Estimated by a model fitted to DFT

Pt3Sn(111) bonded to HfO2(110) (polar orthorhombic hafnia structure) by ML-estimated r²SCAN+rVV10 (remark: this method failed a lab check: a work of adhesion's change between two substrates) -> ideal work of separation (W_sep) 1.5 J m-2
Fm-3m PrH2(111) on Fm-3m LiI(110) by ML-estimated r²SCAN+rVV10 (remark: this method failed a lab check: work of separation) -> separation work 0.4 J m-2